These calculated values have been blurred a little, so none is exact

approximate HSE06 predicts that a La atom occupying a Hf site paired with La on the Hf site in monoclinic HfO2 (remark: the host may rearrange around La_Hf–La_Hf(0)) has a binding energy (positive if they attract) (La_Hf(0) + La_Hf(0) → La_Hf–La_Hf(0)) of 1.17 eV.
approximate HSE06 predicts that the N_O-Si_Al complex in α-Al2O3 [R-3c] has a position of the 0/-2 level above the VBM of 7.74 eV.
approximate HSE06 gives an interstitial fluorine atom next to a vanadium-for-silicon substitution in 4H-SiC a binding energy E_b ((vanadium_Si–F_i)[+2] formed from vanadium_Si[+1] + F_i[+1], positive = bound) of 0.82 eV.